Estimated by a model fitted to DFT

## Ti2O(10-10) (P-3m1)/PbZrO3(011) (Pbam) stack
estimated r2SCAN+rVV10 results
remark: this method failed a lab check: work of separation
separation work: 3.2 J m⁻²

## Pm-3m HoHg(100) on Pnma Ir2Si(100)
estimated r2SCAN+rVV10 results
separation work: 4.47 J m⁻²

## TaB2(10-12) (P6/mmm)/HfSiO4(100) (I41/amd) stack
estimated r2SCAN+rVV10 results
remark: this method failed a lab check: work of separation
separation work: 1.2 J m⁻²

## Pd7Se4(110) (P21212)/TcP3(100) (Pnma) stack
estimated r2SCAN+rVV10 results
remark: this method failed a lab check: work of separation
separation work: 2.33 J m⁻²